Crystal, Space group, Method, Remark, κ_min [W/m·K]
Ca9Eu3Sc20Pt4, R-3m, ML-r2SCAN, "probably metallic, and in good metals electrons carry most of the heat", 0.497
RhTe2, "Pa-3, no. 205", ML-r2SCAN, "probably metallic, and in good metals electrons carry most of the heat", 0.618
Pd6CuIr, P4/mmm, ML-r2SCAN, "probably metallic, and in good metals electrons carry most of the heat", 0.86
Rh11PtFe4Ga3In3, "I4/mmm, no. 139", ML-r2SCAN, "probably metallic, and in good metals electrons carry most of the heat", 1.01
Cu2ZrY3Si2, "Pmm2, no. 25", ML-r2SCAN, "probably metallic, and in good metals electrons carry most of the heat", 0.804
Pd6Ag3Al3La, "P-42_1m, no. 113", ML-r2SCAN, "probably metallic, and in good metals electrons carry most of the heat", 0.705
Ta2TiSi6, "C222, no. 21", ML-r2SCAN, "probably metallic, and in good metals electrons carry most of the heat", 1.54
PtAl2MnHfEu, "P-1, no. 2", ML-r2SCAN, "probably metallic, and in good metals electrons carry most of the heat", 0.654
ZnSb2Te4, "Cmcm, no. 63", ML-r²SCAN+rVV10, -, 0.350
Ir6MnW5, "Pmm2, no. 25", ML-r2SCAN, "probably metallic, and in good metals electrons carry most of the heat", 1.04
Sn2In2Zn, "P4/nmm, no. 129", ML-r2SCAN, "probably metallic, and in good metals electrons carry most of the heat", 0.315
Zn3RhY4, "P4/mmm, no. 123", ML-r2SCAN, "probably metallic, and in good metals electrons carry most of the heat", 0.656
Al3VHf4, "P4/mmm, no. 123", ML-r2SCAN, "probably metallic, and in good metals electrons carry most of the heat", 0.721
Zn2Bi3Cr, "P4/mmm, no. 123", ML-r2SCAN, "probably metallic, and in good metals electrons carry most of the heat", 0.368
La2Ni2B2Mg, "C2/m, no. 12", ML-r2SCAN, "probably metallic, and in good metals electrons carry most of the heat", 0.671
CuCr2Te4, Fd-3m, ML-r²SCAN+rVV10, "probably metallic, and in good metals electrons carry most of the heat", 0.500
In6Au3Sc2, "P-62m, no. 189", ML-r2SCAN, "probably metallic, and in good metals electrons carry most of the heat", 0.438
OsCaSi2, "P2_1/m, no. 11", ML-r2SCAN, "probably metallic, and in good metals electrons carry most of the heat", 0.95
HfY2BaP4, "P2/m, no. 10", ML-r2SCAN, "probably metallic, and in good metals electrons carry most of the heat", 0.785
La5TeS4, "C2/m, no. 12", ML-r2SCAN, "probably metallic, and in good metals electrons carry most of the heat", 0.607
Ca3Pt2Zn4, C2/m, ML-r2SCAN, "probably metallic, and in good metals electrons carry most of the heat", 0.529
Cu2ZnGeTe3Se, "Pc, no. 7", ML-r2SCAN, -, 0.517
Mo3Y2O12, "C2/c, no. 15", ML-r2SCAN, -, 1.02
UOs3Ge2, P6/mmm, ML-r2SCAN, "probably metallic, and in good metals electrons carry most of the heat", 0.799
InPd3Au4Sr2, "P-4m2, no. 115", ML-r2SCAN, "probably metallic, and in good metals electrons carry most of the heat", 0.422
NiFeYSbAs, "Pm, no. 6", ML-r2SCAN, "probably metallic, and in good metals electrons carry most of the heat", 0.764
InTi4GeC2, "P-6m2, no. 187", ML-r2SCAN, "probably metallic, and in good metals electrons carry most of the heat", 1.50
TaCu3Se2S2, "F-43m, no. 216", ML-r2SCAN, -, 0.576
Pt3CuAu2, P-3m1, ML-r2SCAN, "probably metallic, and in good metals electrons carry most of the heat", 0.643
Rh4Fe4Co, "I4/mmm, no. 139", ML-r2SCAN, "probably metallic, and in good metals electrons carry most of the heat", 1.17
KH11Rh2C14O2, "P-1, no. 2", ML-r2SCAN, -, 0.746
InNb2MnSc2Se8, "P2/m, no. 10", ML-r²SCAN+rVV10, "probably metallic, and in good metals electrons carry most of the heat", 0.529